# Machine-learning estimates for possibly hypothetical materials

- MgRh2IrO6 (R3): ML-r2SCAN+U predicted slope of the minimum direct gap vs. ln(V/V0) -0.02 eV
- GeF4 (C2/c): ML-r2SCAN+rVV10 predicted slope of the minimum direct gap vs. ln(V/V0) 1.33 eV
- As2O5 (C2/c): ML-r2SCAN predicted slope of the minimum direct gap vs. ln(V/V0) -8.80 eV
- Mg2OSe (R32): ML-r2SCAN predicted slope of the minimum direct gap vs. ln(V/V0) -6.15 eV
- CaLaGeTaO6 (Pc): ML-r2SCAN+U predicted slope of the minimum direct gap vs. ln(V/V0) 5.78 eV
- Mg3Sc4PbO8F4 (P-4): ML-r2SCAN predicted slope of the minimum direct gap vs. ln(V/V0) 0.26 eV
- HfZr7O16 (I-4m2): ML-r2SCAN predicted slope of the minimum direct gap vs. ln(V/V0) -0.27 eV
- BeCo2Mn4O12 (C2): ML-r2SCAN+U+rVV10 predicted slope of the minimum direct gap vs. ln(V/V0) -0.71 eV
- RbZnAuS2 (Pcca): ML-r2SCAN+rVV10 predicted slope of the minimum direct gap vs. ln(V/V0) 2.10 eV
- Mn2SO6 (Pnnm): ML-r2SCAN predicted slope of the minimum direct gap vs. ln(V/V0) 1.57 eV
- alluaudite-type KCu4(AsO4)3: ML-r2SCAN predicted slope of the minimum direct gap vs. ln(V/V0) 0.26 eV